Estimates for ideal, clean interfaces

- ZrN(110)/CuZn(110) interface: estimated r2SCAN+rVV10 (remark: this method has passed no lab check, and failed one on pairs that react) separation work 2.59 J m-2
- orthorhombic PtSi(011) on orthorhombic IrGe(011): estimated r2SCAN+rVV10 ideal work of separation (W_sep) 3.51 J m-2
- F-43m InP(110) on I4mm Pb2ZrTiO6(100) [perovskite (110)]: estimated r2SCAN+rVV10 ideal work of separation (W_sep) 0.98 J m-2
- monoclinic Cu₂SnS₃(010) on orthorhombic BaSiN₂(010): estimated r2SCAN+rVV10 ideal work of separation (W_sep) 0.72 J m-2
- Cmm2 V2MoO8(010) on Fd-3m C(110): estimated r2SCAN+rVV10 ideal work of separation (W_sep) 1.73 J m-2
- cubic AlP(100) on monoclinic Bi₂In₄S₉(001): estimated r2SCAN+rVV10 ideal work of separation (W_sep) 1.09 J m-2
- P63/mcm Hf5Al3N(10-10) on P4/nmm SnO(001): estimated r2SCAN+rVV10 (remark: this method failed a lab check: work of separation) ideal work of separation (W_sep) 1.08 J m-2
- MoN(0001)/Fe(110) interface: estimated r2SCAN+rVV10 (remark: this method has passed no lab check, and failed one on pairs that react) separation work 4.05 J m-2
- cubic LaH₂(111) on 4H SiC(0001)A: estimated r2SCAN+rVV10 (remark: this method failed a lab check: work of separation) ideal work of separation (W_sep) 2.5 J m-2
- orthorhombic TiSi(001) on rock-salt NaI(110): estimated r2SCAN+rVV10 (remark: this method failed a lab check: work of separation) ideal work of separation (W_sep) 0.77 J m-2
- tetragonal Ta₂Si(211) on trigonal Pr₂O₃(0001): estimated r2SCAN+rVV10 (remark: this method failed a lab check: work of separation) ideal work of separation (W_sep) 1.83 J m-2
- rhombohedral Y₂C(101̄4) on cubic PbSe(110): estimated r2SCAN+rVV10 (remark: this method failed a lab check: work of separation) ideal work of separation (W_sep) 1.67 J m-2
- Im-3m Li(100) on Fm-3m Pt(110): estimated r2SCAN+rVV10 ideal work of separation (W_sep) 4.08 J m-2
- P63/mmc MoTe2(0001) on R-3m RbNdO2(0001): estimated r2SCAN+rVV10 ideal work of separation (W_sep) 0.29 J m-2
- tetragonal YSi₂(101) on rhombohedral LiRhO₂(101̄4): estimated r2SCAN+rVV10 (remark: this method failed a lab check: work of separation) ideal work of separation (W_sep) 2.77 J m-2
- γ′-Cu₃Al(001) on monoclinic CuAl(101̄): estimated r2SCAN+rVV10 ideal work of separation (W_sep) 3.38 J m-2
- orthorhombic SrNbO₃(010) on PbFCl-type CaHBr(001): estimated r2SCAN+rVV10 (remark: this method failed a lab check: work of separation) ideal work of separation (W_sep) 0.83 J m-2
- tetragonal Mo₃B₂(100) on MoSi2-type OsAl₂(001): estimated r2SCAN+rVV10 (remark: this method failed a lab check: work of separation) ideal work of separation (W_sep) 4.38 J m-2
- hexagonal Ti₅Si₃(101̄1) on orthorhombic YGe(010): estimated r2SCAN+rVV10 ideal work of separation (W_sep) 2.52 J m-2
- orthorhombic ZrGe₂(001) on fcc Au(110): estimated r2SCAN+rVV10 ideal work of separation (W_sep) 2.17 J m-2
- cubic TiC(100) on CsCl-type NdHg(100): estimated r2SCAN+rVV10 ideal work of separation (W_sep) 2.29 J m-2
- hexagonal YGa₂(112̄0) on zinc-blende ZnTe(111)B: estimated r2SCAN+rVV10 (remark: this method failed a lab check: work of separation) ideal work of separation (W_sep) 1.12 J m-2
- MoC(101̄1)/Cu(001) interface: estimated r2SCAN+rVV10 (remark: this method has passed no lab check, and failed one on pairs that react) separation work 3.22 J m-2
- cubic ZrRh₃(110) on cubic ZnS(110): estimated r2SCAN+rVV10 (remark: this method failed a lab check: work of separation) ideal work of separation (W_sep) 2.4 J m-2
- trigonal ZrTe₂(0001) on hexagonal Pt₂B(0001): estimated r2SCAN+rVV10 ideal work of separation (W_sep) 1.28 J m-2
- trigonal Ni₂In₃(101̄0) on hexagonal LaCu₂(101̄1): estimated r2SCAN+rVV10 ideal work of separation (W_sep) 2.43 J m-2
- D022 NbGa₃(001) on cubic YIr₂(100): estimated r2SCAN+rVV10 ideal work of separation (W_sep) 4.05 J m-2
- AlB2-type ThNi₂(101̄0) on cubic BaMoO₃(110): estimated r2SCAN+rVV10 ideal work of separation (W_sep) 2.32 J m-2
- tetragonal Ni₃P(101) on orthorhombic Hf₃AlN(010): estimated r2SCAN+rVV10 ideal work of separation (W_sep) 4.67 J m-2
- P63/mmc Tc(10-10) on P-4m2 InGaSb2(100) [zincblende (110)]: estimated r2SCAN+rVV10 (remark: this method failed a lab check: work of separation) ideal work of separation (W_sep) 2.35 J m-2
- delafossite PtCoO₂(0001) on tetragonal Ta₂Se(001): estimated r2SCAN+rVV10 ideal work of separation (W_sep) 2.63 J m-2
- P-6m2 WC(10-11) on Pm-3m SrTl(110): estimated r2SCAN+rVV10 ideal work of separation (W_sep) 2.08 J m-2